NdSCl's room-temperature ML-estimated ε_0 is 14.9.
GdBaAgGa2O6's room-temperature ML-estimated ε_0 is 18.7.
Ce2CuMnO6 (P2_1/c)'s room-temperature ML-estimated ε_0 is 31.1.
SnBCl5's room-temperature ML-estimated ε_0 is 11.5.